Machine-learning estimates, not calculations

Compound; Theory; Remark; Work of separation [J/m²]
hexagonal MoS₂(0001) on top of AlInAs₂(112) [zincblende (110)]; estimated r²SCAN+rVV10; -; 0.25
AlP(110) on top of ZnAl₂O₄(110); estimated r²SCAN+rVV10; -; 1.83
Ni₃Sn₄(100) on top of YGe₃(001); estimated r²SCAN+rVV10; -; 2.4
P63/mmc Pr(0001) on Fddd TiSi2(010); estimated r²SCAN+rVV10; -; 2.69
BaMoO₃(100) on top of Bi₂O₂Se(103); estimated r²SCAN+rVV10; this method failed a lab check: work of separation; 1.56
MoP(10-11) on top of PdTe(10-10); estimated r²SCAN+rVV10; -; 2.02
NaTmS₂(10-14) on top of Sr₂Nb₂O₇(010); estimated r²SCAN+rVV10; -; 0.78
Ca₃SnO(100) on top of Zr₃GeO₈(001); estimated r²SCAN+rVV10; -; 1.59
LaSb(100) on top of HgIn(11-20); estimated r²SCAN+rVV10; -; 0.91
LaRh(001) on top of InP(110); estimated r²SCAN+rVV10; this method failed a lab check: work of separation; 2.07
Nb₅Se₄(110) on top of CaIn₂P₂(0001); estimated r²SCAN+rVV10; this method failed a lab check: work of separation; 1.2
Bi(0001) on top of BeTe(110); estimated r²SCAN+rVV10; this method failed a lab check: work of separation; 0.26